Estimates for ideal, clean interfaces

Task: estimate the ML-r²SCAN+rVV10 result for the Gd2BiO2 (001) [I4/mmm]/La (111) [Fm-3m] interface.
Answer: work of separation 2.5 J/m²

Task: estimate the ML-r²SCAN+rVV10 result for the Ru (10-10) [P63/mmc]/IrSi (101) [Pnma] interface.
Answer: work of separation 4.6 J/m²

Q: What does ML-r²SCAN+rVV10 give for the Sm (0001) [P63/mmc]/Cs2SnCl6 (111) [Fm-3m] interface (remark: this method failed a lab check: work of separation)?
A: The work of separation is 1.5 J/m².

Q: What does ML-r²SCAN+rVV10 give for the TaO2 (100) [P42/mnm]/NdPt2 (110) [Fd-3m] interface?
A: The work of separation is 1.9 J/m².

Q: What does ML-r²SCAN+rVV10 give for the Nb (100) [Im-3m]/LuNbO4 (110) [C2/c] interface (remark: this method failed a lab check: work of separation)?
A: The work of separation is 1.7 J/m².

Task: estimate the ML-r²SCAN+rVV10 result for the In (001) [I4/mmm]/Ni5Ge3 (100) [C2] interface.
Answer: work of separation 2.4 J/m²

Task: estimate the ML-r²SCAN+rVV10 result for Pm-3m ZrRu(100) on I4/mmm Ca4Bi2O(001) (remark: this method failed a lab check: work of separation).
Answer: work of separation 2.2 J/m²

Q: What does ML-r²SCAN+rVV10 give for Ba(110) on BN(0001) (layered boron nitride structure) (remark: this method failed its lab check)?
A: The work of separation is 0.2 J/m².

Task: estimate the ML-r²SCAN+rVV10 result for the NiSi2 (110) [Fm-3m]/NbRh3 (100) [Pm-3m] interface.
Answer: work of separation 4.3 J/m²

Task: estimate the ML-r²SCAN+rVV10 result for the PaIr3 (110) [Pm-3m]/Co2MnGa (110) [Fm-3m] interface.
Answer: work of separation 4.9 J/m²

Task: estimate the ML-r²SCAN+rVV10 result for the Ni2Si (100)–Ca (001) interface (remark: this method has passed no lab check, and failed one on pairs that react).
Answer: work of separation 2.5 J/m²

Q: What does ML-r²SCAN+rVV10 give for the Ta5B6 (010) [Cmmm]/ZnO (10-10) [P63mc] interface (remark: this method failed a lab check: work of separation)?
A: The work of separation is 2 J/m².

Task: estimate the ML-r²SCAN+rVV10 result for P63/mmc C(0001) on R-3c CaCO3(0001) (remark: this method failed a lab check: work of separation).
Answer: work of separation 0.3 J/m²

Task: estimate the ML-r²SCAN+rVV10 result for the Os (10-11) [P63/mmc]/AlNbO4 (001) [C2/m] interface (remark: this method failed a lab check: work of separation).
Answer: work of separation 1.5 J/m²

Task: estimate the ML-r²SCAN+rVV10 result for the Ag2F (10-10) [P-3m1]/LaCu2 (10-11) [P6/mmm] interface.
Answer: work of separation 2.7 J/m²

Q: What does ML-r²SCAN+rVV10 give for Fm-3m PrH2(110) on Pm-3m KMgF3(100) (remark: this method failed a lab check: work of separation)?
A: The work of separation is 0.6 J/m².

Q: What does ML-r²SCAN+rVV10 give for the Ta-ended tungsten carbide-type TaN (0001)–CuPd (110) interface (remark: this method has passed no lab check, and failed one on pairs that react)?
A: The work of separation is 5 J/m².

Task: estimate the ML-r²SCAN+rVV10 result for P41212 MgAs4(100) on Pna21 ZnGeN2(010).
Answer: work of separation 0.9 J/m²

Task: estimate the ML-r²SCAN+rVV10 result for the YB12 (110) [Fm-3m]/ScB12 (110) [Fm-3m] interface.
Answer: work of separation 6.3 J/m²

Q: What does ML-r²SCAN+rVV10 give for the Au (111) [Fm-3m]/Ti3AlC (111) [Pm-3m] interface?
A: The work of separation is 4.1 J/m².

Task: estimate the ML-r²SCAN+rVV10 result for the YSi (111) [Cmcm]/Pt (110) [Fm-3m] interface.
Answer: work of separation 4.4 J/m²

Task: estimate the ML-r²SCAN+rVV10 result for the ZrC (100) [Fm-3m]/ZrIr3 (111) [Pm-3m] interface.
Answer: work of separation 3.2 J/m²

Q: What does ML-r²SCAN+rVV10 give for Pm-3m SrMg(111) on Pmmn Cu3Ge(100)?
A: The work of separation is 1.8 J/m².

Task: estimate the ML-r²SCAN+rVV10 result for the Al-ended Ti2AlC (0001)–Ca (001) interface (remark: this method has passed no lab check, and failed one on pairs that react).
Answer: work of separation 1.5 J/m²

Task: estimate the ML-r²SCAN+rVV10 result for the BeS (100) [F-43m]/CdO (100) [Fm-3m] interface.
Answer: work of separation 1.9 J/m²

Task: estimate the ML-r²SCAN+rVV10 result for the Mg (0001) [P63/mmc]/TaC (100) [Fm-3m] interface.
Answer: work of separation 1.4 J/m²

Task: estimate the ML-r²SCAN+rVV10 result for P63mc BeO(10-10) on I41/amd Mg2NF(001).
Answer: work of separation 1.3 J/m²

Task: estimate the ML-r²SCAN+rVV10 result for the CaTi2O4 (001) [Cmcm]/V5Si3 (100) [I4/mcm] interface.
Answer: work of separation 2.5 J/m²

Task: estimate the ML-r²SCAN+rVV10 result for Fm-3m YSb(100) on Im-3m Ta(100).
Answer: work of separation 2.1 J/m²

Task: estimate the ML-r²SCAN+rVV10 result for the AlAs (111)A [F-43m]/BeTe (111)B [F-43m] interface.
Answer: work of separation 2.1 J/m²

Task: estimate the ML-r²SCAN+rVV10 result for the Cu3Au (100) [Pm-3m]/SrS (100) [Fm-3m] interface (remark: this method failed a lab check: work of separation).
Answer: work of separation 1.1 J/m²

Task: estimate the ML-r²SCAN+rVV10 result for AgMg(110) on CaF2(111) (fluorite structure) (remark: this method failed a lab check: a work of adhesion's change between two substrates).
Answer: work of separation 0.6 J/m²